Estimated by a model fitted to DFT

formula	symmetry	system	theory	result
HfO2	Pca21	Zr on Hf's site next to interstitial Be	ML-DFT-HSE06	binding energy of the complex (Zr_Hf× + Be_i′′ ⇌ (Zr_Hf-Be_i)′′, isolated defects minus complex) 0.28 eV
diamond cubic Si	-	substitutional P adjacent to substitutional Ag	ML-DFT-HSE06	binding energy of the complex (Ag_Si′′ + P_Si• ⇌ (Ag_Si-P_Si)′, isolated defects minus complex) 1.43 eV
wurtzite GaN	P63mc	Mo on Ga's site next to interstitial H	ML-DFT-HSE06	binding energy of the complex (Mo_Ga••• + H_i• ⇌ (Mo_Ga-H_i)••••, isolated defects minus complex) -1.26 eV
theta-Al2O3	C2/m, No. 12	Li incorporated on the Al sublattice adjacent to F incorporated on the O sublattice	ML-estimated DFT-HSE06	binding energy of the complex (neutral pair from neutral constituents, isolated defects minus complex) 6.59 eV
4H-SiC	-	F interstitial defect adjacent to a C vacancy	ML-predicted DFT-HSE06	binding energy of the complex (V_C× + F_i′ ⇌ (V_C-F_i)′, isolated defects minus complex) 1.97 eV